ML estimates for known or invented materials.

| crystal | symmetry | system | method | remark | result |
|---|---|---|---|---|---|
| CaSnSb | P4/nmm | - | ML-r2SCAN+rVV10 | - | predicted band gap 0.00 eV |
| VB2 deposited on AlGaSb2(110) | - | - | ML-r2SCAN with HSE06 band edges | this method failed a lab check | electron Schottky barrier 0.31 eV |
| RhNi6GaSb8 | Pmmn | - | ML-r2SCAN+rVV10 | - | elastic shear modulus 54 GPa |
| HfSe2S | P21/m | - | an ML model of an optimally tuned hybrid with spin-orbit coupling | - | predicted band gap 1.27 eV |
| (0001)-oriented NaYO2 surface | R-3m | - | ML-r²SCAN | - | ionization potential (IP) 2.86 eV |
| LaAl0.5In0.5O3/SrZr0.75Hf0.25O3 on YAl0.25Lu0.75O3(001) | - | - | an ML model of a dielectric-dependent hybrid with spin–orbit coupling | this method failed a lab check | valence band discontinuity ΔE_v (positive if higher in LaAl0.5In0.5O3) 0.42 eV |
| NbCr2 deposited on Cd2SeTe(110) | - | - | ML-r²SCAN | - | interface energy E_int 0.88 J/m2 |
| Cu2InAlTeO3 | P1 | palladium-on-aluminum substitution | an ML model of the study of a defect (r2SCAN, against HSE06's band edges) | further charges may be stable | defect formation energy (DFE) with E_F at the center of the band gap, under defect-favoring growth conditions 2.69 eV |
| ReSi on AlSb(110) | - | - | ML-r²SCAN | - | interface energy E_int 1.42 J/m2 |
| Rb2ZnGe | Cmcm | missing germanium atom, growth conditions most conducive to defect formation | ML-r2SCAN with HSE06 band edges | further charges may be stable | formation energy for E_F in the middle of the band gap 0.95 eV |
| Li8ThSe6 | R-3 | at 300 K | ML-r2SCAN+rVV10 | - | lattice thermal conductivity κ_pure of isotopically pure material 2.55 W/m-K |
| Cr2GaAsO10 | P1 | - | ML-r2SCAN, quasi-harmonic to first order | - | mean linear thermal expansion coefficient at 300 K from r2SCAN 14.6 ×10⁻⁶ K⁻¹ |